Estimates, from a fitted model

Columns: ML-estimated high-frequency dielectric constant; ML-estimated coefficient of thermal conductivity [W/m·K]
TlAlS2 | 6.0, 1.05
Zn2Si (Fm-3m) | 15.6, 12.2
Na1.08Au0.72S | 4.94, 1.33
Fe2Ru3O8 (P63mc) | 9.3, 8.2
Cs2Ca3Cu2Cl12 | 2.84, 0.94
ZnSn0.41Ge0.59Cu2Se4 | 8.9, 2.53
BeAs2 | 10.1, 22.0
FCl0.85I0.15 | 2.97, 0.88
Cs6CdS4 | 3.74, 0.57
ZnC12N4Cl2 | 2.99, 4.17
KGa(MoO4)2 | 3.25, 2.71
ordered Si0.75Ge2.25N4 | 4.63, 21.7
Sr2Mg2Fe12O22 | 4.83, 4.84
Pr3SbO3 | 8.3, 1.59
Cl3N (Pnma) | 3.40, 1.51
NaTaTe3 | 12.5, 0.64
HfBr4 | 3.66, 0.90
CdI | 5.9, 0.74
As1.5P0.5O5 | 3.10, 6.4
LaMnAsS | 9.2, 3.37
Zr2Ho2O7 | 4.20, 1.92
RbCsS (Pnma) | 3.49, 0.69
CaNiF4 | 2.10, 3.49
LiClO3 | 2.49, 1.71
ZnIn0.33Al1.67S4 (Fd-3m) | 5.8, 2.71
Ce2CoO4 | 5.1, 2.89
Rb2Ta2Si4TeO17 | 2.87, 2.43
CeCu4P12 | 16.6, 4.94
Y2AuCl9 | 3.35, 1.16
Fe0.78Cu0.22Cr2S4 | 12.2, 2.86
Y2(CN2)3 | 3.89, 6.7
B5P3S15 | 4.35, 5.3